Learned estimates of DFT results for materials that may not exist (not simulated directly)

With ML-DFT-r2SCAN, we obtain for ZrTaAlC (space group P63mc, hexagonal) an imaginary relative permittivity (2nk) at 633 nm of 16.2. With ML-r2SCAN+rVV10 and r2SCAN, we obtain for Ga2Se2S (space group C2/m, monoclinic) a hole polaron stabilization energy of 39 meV. With ML-DFT-r2SCAN, we obtain for Al3Si3I5O24 (space group C2/c) a phonon contribution to the Helmholtz free energy (T = 100 K) of 82.1 meV/atom. Calculations on Rb6Mg2O5 (space group C2/m) with ML-DFT-r2SCAN yield a r2SCAN band gap before spin-orbit correction of 2.21 eV. Calculations on LiGe2N3 (space group P61, hexagonal) with ML-DFT-HSE06 yield a net magnetization of 0.000 Bohr magnetons per atom. Calculations on P-3m1 CaI2(0001) on P63/mmc BaAgSb(10-10), fit 2 with ML-r2SCAN+rVV10 yield an interface dipole potential of -0.33 eV. With ML-DFT-r2SCAN, we obtain for Ba3Ta12MnGe2W9 (space group I4mm) a Poisson ratio (ν) of 0.285. Calculations on Mn5SeGe8 (space group F-43m, cubic) with ML-DFT-r2SCAN yield a magnetic energy difference ΔE = E_other − EFM (lowest-energy other order) of -28 meV per magnetic atom. With ML-DFT-r2SCAN, we obtain for Pd2Au13 (space group P-1, triclinic) a ΔHf (incl. SOC) of -0.04 eV atom⁻¹. With ML-r2SCAN+rVV10 with HSE06 band edges, we obtain for Fm-3m CaS(100) on R-3m Ca2AsI(10-14) a conduction band offset ΔEc (positive if lower in Ca2AsI) of -0.23 eV. Calculations on HfYMo14 (space group Cmmm, orthorhombic) with ML-DFT-r2SCAN yield a ρ of 10.1 g/cc. With ML-r2SCAN+rVV10, we obtain for copper(100) covered by zinc telluride (110), coincidence cell 4 a d_min (film–substrate) of 2.40 Å.